Estimated by a model fitted to DFT

When the AgMg(110)/rock salt-structured VC(110) interface is calculated with ML-predicted r2SCAN+rVV10 (remark: this method has passed no lab check, and failed one on pairs that react), the work of separation (WoS) is 2.9 J m-2. When HoMg(100) [Pm$\bar{3}$m]/La(100) [Fm$\bar{3}$m] is calculated with ML-predicted r2SCAN+rVV10, the work of interfacial separation is 1.9 J m-2. When ScAl$_{3}$(110) [Pm$\bar{3}$m]/CoGe$_{2}$(110) [Cmce] is calculated with ML-predicted r2SCAN+rVV10, the work of interfacial separation is 3 J m-2. When Cu(111) [Fm$\bar{3}$m]/BiI$_{3}$(0001) [R$\bar{3}$] is calculated with ML-predicted r2SCAN+rVV10 (remark: this method failed a lab check: work of separation), the work of interfacial separation is 0.6 J m-2. We ran ML-predicted r2SCAN+rVV10 on Ir$_{2}$P(100) [Fm$\bar{3}$m]/YPo(100) [Fm$\bar{3}$m] and found that its work of interfacial separation is 3.1 J m-2. We ran ML-predicted r2SCAN+rVV10 on Pnma PrScO3(100) on P63mc ZnO(11-20) and found that its work of interfacial separation is 1.6 J m-2. When ScSe(100) [Fm$\bar{3}$m]/Y$_{3}$Ge$_{5}$(001) [Fdd2] is calculated with ML-predicted r2SCAN+rVV10, the work of interfacial separation is 1.1 J m-2. We ran ML-predicted r2SCAN+rVV10 on AlGaN$_{2}$(010) [Pmc2$_{1}$] [wurtzite (10-10)]/KPrS$_{2}$(0001) [R$\bar{3}$m] and found that its work of interfacial separation is 0.4 J m-2. We ran ML-predicted r2SCAN+rVV10 on Pm-3m TmIn3(110) on Cmcm ZrGe2(010) and found that its work of interfacial separation is 2.1 J m-2. We ran ML-predicted r2SCAN+rVV10 on Zn(0001) on Ti-ended Ti2SnC(0001) (211 MAX structure) (remark: this method has passed no lab check, and failed one on pairs that react) and found that its work of separation (WoS) is 3.3 J m-2. When I-42d CdSiAs2(110) on Fm-3m ThO2(111) is calculated with ML-predicted r2SCAN+rVV10, the work of interfacial separation is 0.6 J m-2. When Nb$_{3}$Au(100) [Pm$\bar{3}$n]/HfO$_{2}$(100) [Pca2$_{1}$] is calculated with ML-predicted r2SCAN+rVV10 (remark: this method failed a lab check: work of separation), the work of interfacial separation is 2.5 J m-2. We ran ML-predicted r2SCAN+rVV10 on YbHg(110) [Pm$\bar{3}$m]/MoGe$_{2}$(001) [Pnma] and found that its work of interfacial separation is 2.4 J m-2. We ran ML-predicted r2SCAN+rVV10 on Pm-3m TbZn(110) on Imma Zn2SnO4(010) [spinel (110)] (remark: this method failed a lab check: work of separation) and found that its work of interfacial separation is 4 J m-2. When MoC(10$\bar{1}$0) [P$\bar{6}$m2]/Ni$_{3}$Ge(110) [Pm$\bar{3}$m] is calculated with ML-predicted r2SCAN+rVV10, the work of interfacial separation is 4.8 J m-2. When Pm-3m Ti3AlN(110) on P63/mmc Hf2S(10-10) is calculated with ML-predicted r2SCAN+rVV10, the work of interfacial separation is 3 J m-2. When YCu$_{5}$(0001) [P6/mmm]/LiTl(111) [Pm$\bar{3}$m] is calculated with ML-predicted r2SCAN+rVV10, the work of interfacial separation is 2.3 J m-2. We ran ML-predicted r2SCAN+rVV10 on P63/mcm Zr5Ge3(10-10) on P-6m2 MoP(10-10) and found that its work of interfacial separation is 3.9 J m-2. When Cmcm Hf3AlN(001) on I-4 ZnIn2Se4(100) is calculated with ML-predicted r2SCAN+rVV10 (remark: this method failed a lab check: work of separation), the work of interfacial separation is 2.1 J m-2. When Fm-3m ScB12(111) on Fm-3m PrH2(111) is calculated with ML-predicted r2SCAN+rVV10, the work of interfacial separation is 3.1 J m-2. We ran ML-predicted r2SCAN+rVV10 on Zr$_{5}$Al$_{3}$C(10$\bar{1}$1) [P6$_{3}$/mcm]/Ca$_{2}$PI(10$\bar{1}$4) [R$\bar{3}$m] (remark: this method failed a lab check: work of separation) and found that its work of interfacial separation is 1.3 J m-2. We ran ML-predicted r2SCAN+rVV10 on V$_{3}$Sb(110) [Pm$\bar{3}$n]/Ir(110) [Fm$\bar{3}$m] and found that its work of interfacial separation is 7.5 J m-2. We ran ML-predicted r2SCAN+rVV10 on Pbcn W2C(111) on Pm-3m ErMg(100) and found that its work of interfacial separation is 3.8 J m-2. We ran ML-predicted r2SCAN+rVV10 on InSb(110) [F$\bar{4}$3m]/BaCu$_{2}$Se$_{2}$(001) [Pnma] and found that its work of interfacial separation is 0.9 J m-2.